Approximate values from a learned model for known or invented materials (not first-principles results):

[ML-r2SCAN with HSE06 band edges] RaTiO3 (radium titanium oxide) in P4mm, W(Ra) center (remark: further charges may be stable): E(+1/0) - E_VBM = 3.3 eV
[ML-DFT-r2SCAN] MgAlLaS4 (magnesium aluminum lanthanum sulfide) in Imma: hole mass = 1.2 mₑ
[ML-BEEF-vdW, on RPBE's structures] Ga2Hf5N3 in R-3m, (01-18) surface: BEEF-vdW adsorption energy of CO = -1.9 eV
[ML-HSE06 with spin–orbit coupling] In0.375Ga0.625P/In0.875Ga0.125As0.3125P0.6875 on InP(110) (remark: this method failed a lab check): conduction band step from In0.375Ga0.625P to In0.875Ga0.125As0.3125P0.6875 = -0.1 eV
[ML-DFT-r2SCAN] a-ZrO2 with a largely disordered Ba3Pd overlayer, with 7 O/nm² at the interface (remark: a learned potential made the glass): rigid work of separation = 3.1 J m⁻²
[ML-r2SCAN with HSE06 band edges] ZrCu5 on SiGe(110) (remark: this method failed a lab check): n-type Schottky barrier height = 0.5 eV
[ML-DFT-r2SCAN] intermetallic Pd2Au2In3 in Cmmm: G = 25 GPa
[ML-DFT-r2SCAN] intermetallic Ti5Nb5V2(110) in C2/m: surface energy γ = 2.2 J m⁻²
[ML-DFT-r2SCAN] Ce2AgP2N in C2/m: ħω_p = 0.4 eV
[ML-r2SCAN+rVV10 with HSE06 band edges] interface between Fe(110) and Mg2SiO4(100): n-type Schottky barrier height = 3.1 eV
[ML-DFT-r2SCAN] Cs2Pa3NpO12 in R-3m: hole mass = 2.7 mₑ
[ML-DFT-r2SCAN] shandite-type Pd3Tl2S2: bulk modulus K = 60 GPa
[ML-DFT-r2SCAN] NaAgSn2P2 (sodium silver tin phosphide) in P21/c: ΔHf = -0.2 eV/atom
[ML-DFT-r2SCAN] Nb3Fe3Co9SbN3 in P1: predicted bandgap = 0.0 eV
[ML-r2SCAN and r2SCAN+rVV10] Sr3GeO in Pm-3m: ε(0) = 34
[ML-DFT-r2SCAN] a-Si61Zr19Y10Fe10 (remark: a learned potential made the glass; the modulus is about 15% above a fully relaxed glass's): modulus of elasticity = 127 GPa
[ML-RPBE] V15RhB16 (vanadium rhodium boride) in Pmm2, (010) surface: CO adsorption energy (RPBE) = -2.3 eV
[ML-DFT-r2SCAN] PtSi (platinum silicide) in P-6m2 (remark: without LO-TO splitting): highest Γ-point phonon frequency = 349 cm⁻¹
[ML-r2SCAN+rVV10 with HSE06 band edges] P4/mmm CuAu(001) on R-3m NaHoS2(10-14) (remark: this method failed a lab check; 4f levels left out): n-type Schottky barrier height = 0.6 eV
[ML-r2SCAN+rVV10] AlGeTe in P-3m1: predicted bandgap = 0.8 eV
[ML-G0W0 with spin-orbit coupling] BeCdSn2As4 (beryllium cadmium tin arsenide) in I-42m: predicted bandgap = 0.5 eV
[ML-r2SCAN+rVV10] Mg2AlIn3Ge2N8 in Cmm2: predicted bandgap = 1.7 eV
[ML-r2SCAN+rVV10] interface between Bi(0001) and ReO3(110) (remark: this method failed a lab check): interfacial work of separation = 0.4 J m⁻²
[ML-r2SCAN+rVV10 with HSE06 band edges] tetragonal CuAu(001) on a monoclinic BiVO4(010) substrate (remark: this method failed a lab check): n-type Schottky barrier height = 0.3 eV
[ML-DFT-r2SCAN] HO3 in Imm2: hole mass = 7 mₑ
[ML-r2SCAN+rVV10] cubic LaZn(111) on top of cubic TmTl(111) (remark: this method failed a lab check): interfacial work of separation = 2.2 J m⁻²
[ML-r2SCAN+rVV10] amorphous Ge29As41Se30 (remark: a learned potential made the glass): mass density (ρ) = 4.7 g/cm^3
[ML-r2SCAN+rVV10] CaGdScTe4 (calcium gadolinium scandium telluride) in C2/m (remark: without LO-TO splitting): highest Γ-point phonon frequency = 228 cm⁻¹
[ML-DFT-r2SCAN] intermetallic Hf2NiPt in Fmm2: ħω_p = 3.2 eV
[ML-r2SCAN+rVV10 with HSE06 band edges] interface between Cr(110) and PbO(001): n-type Schottky barrier height = 0.5 eV
[ML-DFT-r2SCAN] UNiC2 in P4/nmm: ΔHf = -0.2 eV/atom
[ML-DFT-r2SCAN] intermetallic ZnIn4Ga3 in C2/m: ΔHf = 0.1 eV/atom